Learned estimates of DFT results for possibly hypothetical materials (not first-principles results).

ML-r²SCAN predicts that the a-SiO2/a-HfO2 interface with Ge–Nb oxide interlayer (cation ratio 50:50, total cation dose 3.6×10¹⁴ cm⁻²) (remark: a learned potential made the glass; this method failed a lab check; the HfO2 is largely crystalline) has a threshold shift of -0.155 V.